A fitted model's guesses for real and hypothetical materials (not calculations).

ML-r²SCAN+rVV10 run on Cs3Cd3InPI7 (space group Pmma, no. 51) finished: me* = 0.52 m_e